IrNiTeO6 [P-31c], (10-12) surface plane; ML-RPBE; RPBE E_ad(CO) -1.47 eV
Sn(100) on VSi-ended V3Si(001) (A15 structure); ML-r²SCAN+rVV10 (remark: this method failed a lab check); interfacial work of separation 2.53 J/m^2
MoPt19Si4 [P4/mmm]; ML-DFT-PBEsol; rigidity modulus 77 GPa
VGe2 on β-Ga2O3(100); ML-r²SCAN with HSE06 band edges (remark: this method failed a lab check); φ_Bn 0.61 eV
Ti2MnZnO6 [R-3]; ML-DFT-HSE06; electronic dielectric constant 4.86
AuPd7Se2 [I4/mmm], (001) surface plane; ML-DFT-r2SCAN; work function Φ 5.18 eV
NaBr(100)/CuAlS2(101) heterojunction, fit 2; ML-r²SCAN+rVV10 with HSE06 band edges; valence-band offset (NaBr minus CuAlS2) -2.02 eV
glassy 44.1La2O3–25.4B2O3–30.5SiO2 (mol%); ML-r²SCAN+rVV10 (remark: a learned potential made the glass); formation energy E_f -3.35 eV atom⁻¹
Ru2As [Pnma], (101) surface plane; ML-r²SCAN+rVV10; surface energy σ 1.85 J/m^2
glassy 28.4Al2O3–20.9La2O3–34.3MgO–16.4TiO2 (mol%); ML-r²SCAN+rVV10 (remark: a learned potential made the glass); formation energy E_f -3.34 eV atom⁻¹
Sn3Fe12Sb [P4/mmm]; ML-DFT-r2SCAN; plasma energy ħω_p 4.48 eV
K4V5Ga2O15 [Pnma], at 300 K; ML-DFT-r2SCAN; κ_L (isotopically pure) 1.23 W m-1 K-1
In6AlZr15Ca6Si8 [P222], (001) surface plane; ML-DFT-r2SCAN; work function Φ 2.97 eV
glassy 53ZrO2–39BaO–8GeO2 (mol%); ML-r²SCAN+rVV10 (remark: a learned potential made the glass); tensile modulus 72 GPa
SnBeAg2S4 [I-42m]; ML-r²SCAN, quasi-harmonic to first order; mean linear thermal expansion coefficient at 300 K from r2SCAN 7.5 ppm/K
C24H22N4O6 [P-1]; ML-DFT-r2SCAN; electron effective mass 6.7 m0